Surrogate-model predictions

| Crystal | Method | Remark | Work per unit area to separate the interface into two free surfaces [J m⁻²] |
|---|---|---|---|
| orthorhombic Y4C5(100) on top of cubic GaSb(110) | ML-predicted r2SCAN+rVV10 | this method failed a lab check: work of separation | 1.12 |
| NaCl-type TbTe(100) on top of cubic CoSi(100) | ML-predicted r2SCAN+rVV10 | - | 2 |
| orthorhombic Sr2Nb2O7(010) on top of orthorhombic SrSnO3(001) | ML-predicted r2SCAN+rVV10 | - | 1.18 |
| hexagonal LiPd(0001) on top of cubic SrF2(111) | ML-predicted r2SCAN+rVV10 | this method failed a lab check: work of separation | 0.64 |
| cubic LaH2(111) on top of orthorhombic Mo2C(101) | ML-predicted r2SCAN+rVV10 | - | 2.56 |
| I4/mcm Zr2Si(001) on R-3m PtTe(0001) | ML-predicted r2SCAN+rVV10 | - | 2.46 |
| hexagonal ScAl3C3(0001) on top of hexagonal ZnO(0001)B | ML-predicted r2SCAN+rVV10 | - | 3.72 |
| L12 CuAu3(100) on top of tetragonal Nb5Te4(110) | ML-predicted r2SCAN+rVV10 | - | 1.49 |
| orthorhombic Ag2SeO4(011) on top of cubic KZnF3(110) | ML-predicted r2SCAN+rVV10 | - | 0.76 |
| orthorhombic ZrGe2(010) on top of cubic ScPt(110) | ML-predicted r2SCAN+rVV10 | - | 2.63 |
| cubic MgAu(111) on top of corundum-type Mg4Nb2O9(0001) | ML-predicted r2SCAN+rVV10 | this method failed a lab check: work of separation | 1.19 |
| cubic LuMg(110) on top of orthorhombic TiSi(001) | ML-predicted r2SCAN+rVV10 | - | 2.51 |